Estimated by a model fitted to DFT

ZrSiO4 (I41/amd), complex of Be substituting for Zr and interstitial K at nearest-neighbour separation by ML-estimated HSE06 => neutral binding energy 6.63 eV
4H-SiC, nearest-neighbor pair of a Sn_Si substitution and carbon substituting for silicon by surrogate HSE06 => binding energy at E_F = the valence band's top 0.19 eV
monoclinic HfO2 (P21/c), single Be interstitial with the Al-on-Hf substitution as its nearest neighbour by ML-predicted HSE06 => binding energy (positive if they attract) (Al_Hf(-1) + Be_i(+2) → Al_Hf–Be_i(+1)) 1.47 eV
orthorhombic Si2N2O, single S atom replacing N and the Sb-on-Si substitution side by side by ML-HSE06 => binding energy (positive if they attract) (between neutral defects) 3.58 eV
silicon, interstitial Fe next to interstitial O by surrogate HSE06 => binding energy (positive if they attract) (Fe_i(0) + O_i(0) → Fe_i–O_i(0)) 0.43 eV
α-quartz SiO2 (P3221), vacant O site immediately neighbouring K at an interstitial site by surrogate HSE06 => binding energy for v_O(+2) + K_i(+1) → v_O–K_i(+3) -1.18 eV
beta-Si3N4 (P63/m), single Hf atom replacing Si paired with Sn substituting for Si at nearest-neighbour distance by surrogate HSE06 => binding energy at E_F = the valence band's top -0.1 eV
bulk 2H-MoS2, substitutional Ta on the Mo sublattice paired with W at a Mo site by surrogate HSE06 => fixed-charge binding energy for Ta_Mo(-1) + W_Mo(0) → Ta_Mo–W_Mo(-1) -0.13 eV
bixbyite In2O3, chlorine at an oxygen site next to rhenium in place of one indium atom by ML-HSE06 => binding energy (positive if they attract) (Fermi level at mid-gap) -1.36 eV
β-Ga2O3 (C2/m), antimony at a gallium site next to a Se_O substitution by ML-HSE06 => binding energy (positive if they attract) (Sb_Ga(+2) + Se_O(0) → Sb_Ga–Se_O(+2)) 0 eV
zinc-blende GaAs, calcium replacing a gallium atom paired with substitutional sulfur on the arsenic sublattice by surrogate HSE06 => binding energy, neutral complex from neutral partners 2.17 eV
diamond-cubic Ge, K_i defect directly beside Sb on the Ge sublattice by surrogate HSE06 => binding energy (positive if they attract) (Sb_Ge(+1) + K_i(+1) + 2 e⁻ → Sb_Ge–K_i(0)) -0.07 eV
fluorite CaF2, Na on Ca's site next to S on F's site by estimated HSE06 => binding energy for Na_Ca(-1) + S_F(+1) → Na_Ca–S_F(0) 1.08 eV
wurtzite ZnO (P63mc), Lu_Zn-N_O pair by ML-estimated HSE06 => pair binding energy (Lu_Zn(+1) + N_O(0) → Lu_Zn–N_O(+1)) 0.1 eV
cubic BAs, In_B-La_B complex by ML-predicted HSE06 => binding energy (positive if they attract) (In_B(0) + La_B(0) + h⁺ → In_B–La_B(+1)) -0.09 eV
zinc-blende InP, first-neighbour pair formed by a single O atom replacing P and Ba on the In sublattice by ML-HSE06 => neutral binding energy 2.35 eV